Machine-learning estimates, not calculations

| Crystal | Space group | Case | Method | Remark | Result |
|---|---|---|---|---|---|
| zinc-blende InP | - | Sn at a site normally held by In as a nearest neighbour of interstitial C | estimated HSE06 | - | binding energy for Sn_In(+1) + C_i(+2) → Sn_In–C_i(+3) -0.58 eV |
| α-Al2O3 | - | first-neighbour pair formed by substitutional Se on the O site and one Y atom in place of a host Al atom | ML-HSE06 | shallow levels aren't counted | thermodynamic charge transition level (+4/+3) from the valence band 0.3 eV |
| anatase TiO2 | I41/amd | Mg substituting for Ti paired with Sn substituting for Ti | surrogate HSE06 | - | binding energy (positive if they attract) (Mg_Ti(0) + Sn_Ti(0) → Mg_Ti–Sn_Ti(0)) 0.15 eV |
| bulk 2H-MoS2 | - | Si_Mo-Zn_Mo complex | ML-estimated HSE06 | - | binding energy (positive if they attract) (between neutral defects) 0.68 eV |